Rough figures, taken from calculations and perturbed at random

| Formula | Symmetry | System | Theory | Remark | Result |
|---|---|---|---|---|---|
| HfZrO4 | Pc | nearest-neighbour pair of substitutional C on the O site and Sr substituting for Hf, an ordered alloy | approximate HSE06 | - | thermodynamic charge transition level (-2/-3) from the valence band 3.61 eV |
| wurtzite AlN | - | substitutional calcium on the aluminum sublattice next to a Zr_Al substitution | approximate HSE06 | at or just beyond a band edge in HSE06 | thermodynamic -1/-2 level above the valence band 5.81 eV |